Surrogate-model predictions

crystal  method  remark  ideal work of separation (W$_{sep}$) [J/m2]
cubic Laves phase NdPt$_2$ (110)/α-Ti$_3$AlC$_2$ (0001) interface  surrogate r²SCAN+rVV10  -  4.13
orthorhombic NiGe (001)/rhombohedral RbSmSe$_2$ (10$\bar{1}$1) interface  surrogate r²SCAN+rVV10  this method failed a lab check: work of separation  0.64